Estimates for ideal, clean interfaces

{"formula": "cubic HfRu (100) deposited on monoclinic HfZrO4 (001) [ferroelectric hafnia (100)]", "xc": "surrogate r²SCAN+rVV10", "remark": "this method failed a lab check: work of separation", "work of separation per unit area [J m⁻²]": 2.8}
{"formula": "tetragonal Ta2Si (112) deposited on hexagonal InGaO3 (10-12)", "xc": "surrogate r²SCAN+rVV10", "remark": "this method failed a lab check: work of separation", "work of separation per unit area [J m⁻²]": 2.8}